Estimates, from a fitted model

For each compound: ML-estimated bandgap [electron volts]; ML-estimated volume per atom [Å³]
Ag2MnGeTe4: 0.73 30
Sr0.13Pb0.87Se (strontium lead selenide): 0.54 29
SiN6O11: 4.10 13.9
Ge0.94Sn0.06Si6Te10: 1.25 31
NaTlN2O4: 2.81 15.3
Si3N3.92Br0.08: 5.45 10.9
HgCr1.9Al0.1Se4 (mercury chromium aluminum selenide): 0.73 22
Cs2ScRbI6 (cesium scandium rubidium iodide): 3.01 47
Cu7Ba3Ge3TeS12: 2.30 22
Ba2GdTaO6 (barium gadolinium tantalum oxide): 4.61 15.3
Ag12In4Ge3S18: 1.84 23
Ama2 HgEuSbS4: 1.79 24
Pna21 NaZrAsO5: 4.91 13.7
K2NaYI6 (potassium sodium yttrium iodide): 3.69 42
H6I6IrO20: 2.23 12.8
ScNd4C2Br4Cl3: 1.04 26